According to ML-r2SCAN+rVV10 with HSE06 band edges, the interface between antimony(0001) and lanthanum indate (001) has an n-SBH of 1.7 eV.

According to ML-r2SCAN with HSE06's shift, non-crystalline 49.3Bi₂O₃–50.7TiO₂ (mol%) (remark: a learned potential made the glass; this method failed a lab check) has an estimated Tauc gap of 3.5 eV.

At the ML-r²SCAN level, an Ag3Ta6ScO4(01-18) slab [R-3m, rhombohedral] shows a specific surface energy of 1.6 J/m^2.

According to ML-r2SCAN+rVV10 with HSE06 band edges, monolayer GaTe on Os(10-10) (remark: this method failed a lab check) has an n-SBH of 0.9 eV.

At the ML-HSE level, TiO5V [P1, triclinic] shows an estimated band gap E_g of 2.9 eV.

According to ML-r2SCAN+rVV10, amorphous Ge24S51Te25 (remark: a learned potential made the glass) has a volumetric mass density of 3.6 g cm⁻³.

At the ML-r²SCAN level, YMgSi3 [Cmcm] shows a plasma frequency of 4.6 eV.

According to ML-r2SCAN+rVV10, LaZn(100) (Pm-3m) grown on barium orthovanadate (01-12) (R-3m) (remark: this method failed a lab check) has an ideal work of separation of 1.0 J/m^2.